Estimated by a model fitted to DFT

ML-r2SCAN+rVV10 predicts that I-42m NiSi3P4(100) on C2/c BiVO4(010) has an ideal work of separation of 0.96 J/m².
ML-r2SCAN+rVV10 predicts that a hexagonal AuSn(101̄0)/hexagonal BeO(101̄0) stack (remark: this method failed a lab check: work of separation) has an ideal work of separation of 0.62 J/m².
ML-r2SCAN+rVV10 gives the interface between Os(0001) and AlN(112̄0) (wurtzite structure) (remark: this method failed its lab check) an ideal work of separation of 2.27 J/m².
ML-r2SCAN+rVV10 predicts that the interface between Ce(001) and RuB₂(110) (ruthenium diboride structure) (remark: this method has passed no lab check, and failed one on pairs that react) has an ideal work of separation of 3.96 J/m².
ML-r2SCAN+rVV10 predicts that a hexagonal ZrNi₃(101̄1)/monoclinic NbAs₂(001) stack has an ideal work of separation of 3.65 J/m².
ML-r2SCAN+rVV10 gives P3112 V6C5(0001) on Pm-3m Mg3NF3(100) (remark: this method failed a lab check: work of separation) an ideal work of separation of 1.15 J/m².
ML-r2SCAN+rVV10 gives the interface between La(001) and TiSi(210) (FeB structure) (remark: this method has passed no lab check, and failed one on pairs that react) an ideal work of separation of 2.14 J/m².
ML-r2SCAN+rVV10 predicts that the interface between Ca(111) and LiGaO₂(010) (β-NaFeO2 structure) (remark: this method failed a lab check: a work of adhesion's change between two substrates) has an ideal work of separation of 2.51 J/m².
ML-r2SCAN+rVV10 gives Sc(0001) on NaTaO3(001) (orthorhombic perovskite structure) (remark: this method failed a lab check: a work of adhesion's change between two substrates) an ideal work of separation of 2.49 J/m².
ML-r2SCAN+rVV10 predicts that an orthorhombic ScGe₂(021)/tetragonal BaO₂(001) stack (remark: this method failed a lab check: work of separation) has an ideal work of separation of 1.03 J/m².
ML-r2SCAN+rVV10 predicts that P-3m1 Ta2C(0001) on Im-3 IrSb3(110) (remark: this method failed a lab check: work of separation) has an ideal work of separation of 3.14 J/m².
ML-r2SCAN+rVV10 gives a L12 CuAu₃(111)/α-SnWO₄(010) stack (remark: this method failed a lab check: work of separation) an ideal work of separation of 0.83 J/m².
ML-r2SCAN+rVV10 gives a tetragonal WSi₂(101)/C15 YNi₂(111) stack an ideal work of separation of 3.78 J/m².
ML-r2SCAN+rVV10 predicts that a marcasite-type CuSe₂(010)/orthorhombic CsS(011) stack (remark: this method failed a lab check: work of separation) has an ideal work of separation of 0.32 J/m².
ML-r2SCAN+rVV10 gives the interface between RuAl(110) and BaO(001) (rock salt structure) (remark: this method failed a lab check: a work of adhesion's change between two substrates) an ideal work of separation of 0.92 J/m².
ML-r2SCAN+rVV10 predicts that a bcc V(110)/rhombohedral KTbS₂(101̄4) stack (remark: this method failed a lab check: work of separation) has an ideal work of separation of 2.07 J/m².
ML-r2SCAN+rVV10 predicts that a zinc-blende ZnTe(110)/hexagonal GdInO₃(101̄0) stack has an ideal work of separation of 0.73 J/m².
ML-r2SCAN+rVV10 predicts that an orthorhombic Y₄C₅(010)/orthorhombic MgB₄(100) stack (remark: this method failed a lab check: work of separation) has an ideal work of separation of 2.37 J/m².
ML-r2SCAN+rVV10 gives the interface between Ce(111) and NaTaO₃(010) (orthorhombic perovskite structure) (remark: this method failed a lab check: a work of adhesion's change between two substrates) an ideal work of separation of 1.15 J/m².
ML-r2SCAN+rVV10 predicts that a δ-Ni₂Si(100)/orthorhombic FeSe₂(010) stack (remark: this method failed a lab check: work of separation) has an ideal work of separation of 1.96 J/m².
ML-r2SCAN+rVV10 predicts that Pm-3m Cu3Au(110) on Fm-3m NbN(100) has an ideal work of separation of 2 J/m².
ML-r2SCAN+rVV10 gives a cubic HfN(100)/anti-ThCr2Si2-type La₂BiO₂(103) stack an ideal work of separation of 1.46 J/m².
ML-r2SCAN+rVV10 predicts that a monoclinic NbTe₂(201̄)/Pu2C3-type Y₂C₃(110) stack has an ideal work of separation of 1.7 J/m².
ML-r2SCAN+rVV10 predicts that a hexagonal Sc₂O₂S(0001)/rhombohedral KErS₂(0001) stack has an ideal work of separation of 0.24 J/m².
ML-r2SCAN+rVV10 predicts that the interface between Mo(110) and RhSi(110) (FeSi structure) (remark: this method has passed no lab check, and failed one on pairs that react) has an ideal work of separation of 4.04 J/m².
ML-r2SCAN+rVV10 gives I41/amd YSi2(103) on Fm-3m TaN(100) an ideal work of separation of 1.76 J/m².
ML-r2SCAN+rVV10 predicts that Rh(001) on Al2O3(100) (β-gallia structure) (remark: this method failed a lab check: a work of adhesion's change between two substrates) has an ideal work of separation of 0.93 J/m².
ML-r2SCAN+rVV10 predicts that a CsCl-type TmTl(110)/hexagonal Ti(101̄1) stack has an ideal work of separation of 2.83 J/m².
ML-r2SCAN+rVV10 gives a cubic ZrMo₂(111)/orthorhombic AuSn₄(010) stack an ideal work of separation of 3.51 J/m².
ML-r2SCAN+rVV10 predicts that Imm2 Cu2GeTe3(121) on P63/mmc Na3Sb(10-10) (remark: this method failed a lab check: work of separation) has an ideal work of separation of 0.75 J/m².
ML-r2SCAN+rVV10 predicts that a cubic TbHg(110)/tetragonal InGaSb₂(100) [zincblende (110)] stack (remark: this method failed a lab check: work of separation) has an ideal work of separation of 1.6 J/m².
ML-r2SCAN+rVV10 gives a trigonal Mg₃Nb₆O₁₁(101̄0)/rhombohedral KSmS₂(0001) stack an ideal work of separation of 0.51 J/m².